Values estimated by a neural network for possibly hypothetical materials.

| Crystal | Symmetry | Case | Functional | Remark | Result |
|---|---|---|---|---|---|
| CeRhAl4Cd2 | P4/mmm | (101) surface | ML-r²SCAN | - | surface energy 1.23 J/m2 |
| LiBaIrCl6 | P-31c | - | ML-r²SCAN | - | bulk modulus 28.0 GPa |
| Sn2SeS3 | P-1 | (001) surface, from the bulk band edges | ML-r²SCAN+rVV10 | - | ionization potential 6.66 eV |
| Cu2ZnGeS4 | Pmn21 | Cu and Zn on each other's sites, charge: 0 | ML-r²SCAN | - | energy to exchange two nearby atoms 0.20 eV |
| MnGa3F10 | #12 | - | ML-r²SCAN+U | - | estimated band gap 1.87 eV |
| Cu2ZnSiSe4 | P21 | - | ML-HSE06 | - | electronic permittivity 7.01 |
| amorphous B70Hf21Bi9 oxide | - | - | ML-r²SCAN+rVV10 | a learned potential made the glass | density 4.53 g/cm³ |
| GdW2O6N (111) | #205 | from the bulk band edges | ML-r²SCAN | - | ionization potential 7.92 eV |